At the ML model of an optimally tuned hybrid with spin-orbit coupling level, AgGa₅Se₈ (F-43m) shows an estimated bandgap energy of 0.62 eV.
According to ML-r²SCAN, HfZrOs₄Si₂ (P4/mmm) (at T = 300 K) has a lattice thermal conductivity without isotope scattering of 17.2 W/(m·K).
At the ML-r²SCAN level, LaSc₃S₄ (Pm-3m) shows an estimated bandgap energy of 0.00 eV.
At the ML-r²SCAN level, Sr₆In₂GaBi₃Te₁₅ (P-1) shows a G of 14.1 GPa.
According to ML-r²SCAN, Mn11Fe5B8 (Cmmm) has a free-carrier plasma frequency of 2.35 eV.
At the ML-r²SCAN+rVV10 level, v_Se (q = 0) in ordered Cd₀.₈₇₅Zn₀.₁₂₅Se (F-43m) (under selenium-rich conditions) shows an E_form of 2.83 eV.
According to ML-GW (G₀W₀@r²SCAN), PbLuCuSe3 (Cmcm) has an estimated bandgap energy of 1.64 eV.
At the ML-r²SCAN+rVV10 level, MnRhNi₄ (2L) (remark: this method failed a lab check) shows an ideal work of separation of 0.401 J/m^2.